Learned estimates of DFT results for possibly hypothetical materials (not simulated directly)

We ran ML-DFT (r2SCAN) on the (110) surface of BaZr6V3P2Pd8 (space group Fm-3m) and found that its r2SCAN E_ad(H₂O) is -1.04 eV. When Ce on In's site in CdIn2SeS3 (space group Imm2) is calculated with ML-hybrid DFT (HSE06) (remark: further charges may be stable), the transition level ε(+/0) measured from the VBM is 0.70 eV. When AgAu₂TaS₄ (001) (space group P4̄2m) is calculated with ML-r2SCAN+rVV10, the ionisation energy is 4.33 eV. When a-(Al₂O₃)₀.₃₃₆(Y₂O₃)₀.₃₀₃(SiO₂)₀.₃₆₁ is calculated with ML-DFT (r2SCAN) (remark: a learned potential made the glass), the energy of formation (E_form) is -3.35 eV atom⁻¹. When Ba₂As₂O₅ (101̄) (space group P2₁/c) is calculated with ML-DFT (r2SCAN), the surface energy per unit area is 0.35 J m⁻². We ran ML-DFT (r2SCAN) on La₃CCl₃ (space group I4₁32) and found that its estimated bandgap energy is 0.00 eV. We ran ML-r2SCAN+rVV10 with HSE06 band edges on Mo on Sb's site in CsSbH2Cl8 (space group P-1) (remark: further charges may be stable) and found that its transition level ε(0/-) measured from the VBM is 2.95 eV. When Sb(Sn) in BaSn₂O₃ (space group C2/c) is calculated with ML-hybrid DFT (HSE06) (remark: further charges may be stable), the transition level ε(0/-) measured from the VBM is 1.49 eV. When the (110) surface of In12SiO20 (space group I-4) is calculated with ML-DFT (r2SCAN), the ionisation energy is 6.33 eV. We ran ML-DFT (r2SCAN) on Bi4SiSe7 (space group P-3m1) (at 300 K) and found that its monoisotopic lattice thermal conductivity is 1.07 W m-1 K-1. We ran ML-r2SCAN+rVV10 with HSE06 band edges on trigonal SiO₂(101̄0) on top of LaInO₃(100) and found that its valence-band edge of SiO₂ above that of LaInO₃ is -1.57 eV. We ran ML-hybrid DFT (HSE06) on CaSi(BO₃)₂ (space group R3̄) and found that its ε_s is 8.3. We ran ML-hybrid DFT (HSE06) on Ta(Hf) in hafnium disulphide (space group P3̄m1) (remark: further charges may be stable) and found that its transition level ε(0/-) measured from the VBM is 1.77 eV. We ran ML-DFT (r2SCAN) on Y₅RhSe₅ (001) (space group C2/m) and found that its surface energy per unit area is 0.60 J m⁻². When the PbHfO₃/BaTi₀.₇₅Hf₀.₂₅O₃ interface, coherently strained to (001)-oriented SrHf₀.₅Ti₀.₅O₃ is calculated with an ML model of a dielectric-dependent hybrid + spin-orbit coupling (remark: this method failed a lab check), the valence-band edge of PbHfO₃ above that of BaHf₀.₂₅Ti₀.₇₅O₃ is 0.83 eV. When Hf₂MgGa (201) (space group P4/nmm) is calculated with ML-DFT (r2SCAN), the surface energy per unit area is 1.56 J m⁻².